Estimated by a model fitted to DFT

compound & space group & system & theory & pair binding energy ((B$_{Hf}$-Sc$_{Hf}$)$^{0}$ formed from B$_{Hf}^{+}$ + Sc$_{Hf}^{-}$, energy released on pairing) [eV] \\
\hline
monoclinic HfO$_{2}$ & P2$_{1}$/c & complex formed by a Sc substitutional on Hf and a B substitutional on Hf & ML-estimated DFT-HSE06 & 1.04 \\